Surrogate-model predictions

With estimated r²SCAN+rVV10, we obtain for Pm-3m HoHg(110) on Fm-3m Ag(100) an interface separation energy of 2.06 J/m^2. Calculations on Cd(0001) bonded to MgAl2O4(001) with estimated r²SCAN+rVV10 (remark: this method failed a lab check: a work of adhesion's change between two substrates) yield a work of interfacial separation per unit area of 0.44 J/m^2. Calculations on Im-3m Ta(111) on P42/mnm SnO2(100) with estimated r²SCAN+rVV10 (remark: this method failed a lab check: work of separation) yield an interface separation energy of 4.21 J/m^2. With estimated r²SCAN+rVV10, we obtain for W(110) on LaPO4(001) (monazite structure) (remark: this method failed a lab check: a work of adhesion's change between two substrates) a work of interfacial separation per unit area of 1.12 J/m^2.